{"compound": "monoclinic KSr2PuO6", "space_group": "No. 14", "method": "ML-r2SCAN+U", "estimated least direct gap [eV]": 2.24}
{"compound": "monoclinic Ti3NiTe3Br2F32", "space_group": "No. 11", "method": "ML-r²SCAN", "estimated least direct gap [eV]": 2.32}
{"compound": "monoclinic PuBiO4", "space_group": "No. 14", "method": "ML-r2SCAN+U", "estimated least direct gap [eV]": 1.27}
{"compound": "monoclinic bismuth orthoborate (BiBO3)", "space_group": "No. 14", "method": "ML-GW (G0W0@r2SCAN)", "estimated least direct gap [eV]": 5.18}
{"compound": "monoclinic Lu18Pu3V6O46", "space_group": "No. 10", "method": "ML-HSE", "estimated least direct gap [eV]": 2.02}
{"compound": "orthorhombic TlBa2AlO5", "space_group": "No. 46", "method": "ML-HSE", "estimated least direct gap [eV]": 2.28}
{"compound": "monoclinic Ba3Hf2NO9", "space_group": "No. 12", "method": "ML-HSE", "estimated least direct gap [eV]": 2.41}
{"compound": "LiSbTe3", "space_group": "C2", "method": "ML-HSE06+D3", "estimated least direct gap [eV]": 0.95}